Estimated by a model fitted to DFT

When cubic GaP(110) covered by trigonal Sb<sub>2</sub>Te(0001) is calculated with ML-estimated r2SCAN+rVV10 (remark: this method failed a lab check: work of separation), the work per unit area to separate the interface into two free surfaces is 0.39 J m-2.

When monoclinic Ba<sub>2</sub>ZnO<sub>3</sub>(001) covered by tetragonal V<sub>3</sub>B<sub>2</sub>(100) is calculated with ML-estimated r2SCAN+rVV10 (remark: this method failed a lab check: work of separation), the work per unit area to separate the interface into two free surfaces is 2.25 J m-2.

We ran ML-estimated r2SCAN+rVV10 on R-3m Y2C(0001) on Pnma PdGe(111) and found that its work per unit area to separate the interface into two free surfaces is 2.93 J m-2.

We ran ML-estimated r2SCAN+rVV10 on P21/m MoTe2(001) on Pmmn CuTe(001) and found that its work per unit area to separate the interface into two free surfaces is 0.27 J m-2.